Machine-learning estimates, not calculations

Formula & Theory & Remark & Work of separation [J/m²] \\
\hline
cubic ZrRu(111)/trigonal SrMg$_{2}$As$_{2}$(10-11) & ML-estimated r2SCAN+rVV10 & this method failed a lab check: work of separation & 2.2 \\
orthorhombic AuSn$_{4}$(110)/bct indium(001) & ML-estimated r2SCAN+rVV10 & - & 0.9 \\
monoclinic tantalum triselenide (001)/face-centered cubic aluminum(110) & ML-estimated r2SCAN+rVV10 & - & 1 \\
Pm-3m ScPt3(100) on P4/nmm SrTiN2(001) & ML-estimated r2SCAN+rVV10 & this method failed a lab check: work of separation & 2.1 \\
tetragonal Hf$_{2}$Ge(211)/fcc copper(100) & ML-estimated r2SCAN+rVV10 & - & 3.4 \\
Cmce Ga(111) on I4/mmm TiH2(101) & ML-estimated r2SCAN+rVV10 & - & 1.6 \\
hexagonal indium nitride (10-10)/cubic beryllium selenide (110) & ML-estimated r2SCAN+rVV10 & - & 1.1 \\
CuAu-type NbIr(101)/trigonal CaZn$_{2}$As$_{2}$(10-11) & ML-estimated r2SCAN+rVV10 & this method failed a lab check: work of separation & 1.8 \\